According to ML-DFT (PBEsol), the (101) surface of NiIr (I4/mcm) has a vacuum work function of 5.1 eV.
At the ML-r2SCAN+rVV10 with HSE06 band edges level, a Lu(10-10) contact to cubic C(110) (remark: this method failed a lab check) shows an electron injection barrier of 4.3 eV.
At the ML-r2SCAN with hybrid band edges level, a-LaRhO3/GaN (remark: a learned potential made the glass; this method failed a lab check) shows a conduction band offset (CBO, LaRhO3 relative to GaN) of 0.8 eV.
According to ML-r2SCAN+rVV10, amorphous As56Sb8Te24Se12 (remark: a learned potential made the glass) has a formation energy relative to the pure elements of 0.1 eV per atom.